Output of a DFT surrogate for possibly hypothetical materials.

| compound | symmetry | method | remark | result |
|---|---|---|---|---|
| Ba3NCl3 | C2/m | ML-r²SCAN+rVV10 | - | average electron effective mass 0.72 mₑ |
| Ga0.53La0.39Sc0.08O1.5 glass | - | ML-DFT (r2SCAN) | a learned potential made the glass | predicted bandgap with tail states 3.73 eV |
| Na3P(0001)/PaCl5(11-1) interface | - | ML-r²SCAN+rVV10 with HSE06 band edges | - | hole barrier from Na3P into PaCl5 2.94 eV |
| Ni3CO2(BO3)2 | C2/m | ML-r²SCAN+U | - | E_form -1.78 eV atom⁻¹ |
| BiSnMg14 | C2/c | ML-DFT (r2SCAN) | - | E_form -0.02 eV atom⁻¹ |
| Sc2S17 | P6_3/mmc | ML-DFT (r2SCAN) | - | predicted E_gap 1.78 eV |
| ZnO(10-10)/Cs2P3(111) interface, fit 2 | - | ML-r²SCAN+rVV10 with HSE06 band edges | - | hole barrier from ZnO into Cs2P3 -2.32 eV |
| TaAs2(100) on Mg2SiO4(100) | - | ML-r²SCAN+rVV10 with HSE06 band edges | this method failed a lab check | barrier height ΦBn 3.53 eV |
| S11Sb9Te80 glass | - | ML-r²SCAN with HSE06's shift | a learned potential made the glass; this method failed a lab check | predicted Tauc optical gap 0.51 eV |
| ordered K0.5Li0.5F (101) | Pnma | ML-DFT (r2SCAN) | - | surface formation energy 0.41 J m⁻² |
| MgYLa2O5Cl | P1 | ML-r²SCAN+rVV10 | - | average electron effective mass 1.67 mₑ |
| amorphous SiO2/HfO2 with a mixed-oxide dipole layer (75% Gd, 25% Nd) | - | ML-DFT (r2SCAN) | a learned potential made the glass; this method failed a lab check; the HfO2 is largely crystalline | Vt shift -0.485 V |
| As32Ge55Te13 glass | - | ML-r²SCAN+rVV10 | a learned potential made the glass | density 5.24 g/cm³ |
| Ag(111)/ML ZrS3 junction | - | ML-r²SCAN+rVV10 | - | unrelaxed work of separation W_sep 0.69 J m⁻² |
| La5Bi4Se | Immm | ML-GW (G0W0 from HSE06) | - | predicted E_gap 0.23 eV |
| TiSiTeOxNy glass (Ti:Si:Te = 58:36:6, O:N = 92:8) | - | ML-r²SCAN with HSE06's shift | a learned potential made the glass; this method failed a lab check | predicted Tauc optical gap 3.84 eV |